Crystal	Space group	Method	Result
Sc2BeZn3	R-3m	ML-r²SCAN	⟨ε2^inter⟩ (800–2500 nm) 32.7
LuIr3Sn2	P6mm	ML-r²SCAN	daylight transmittance of a 10 nm film 30.6 %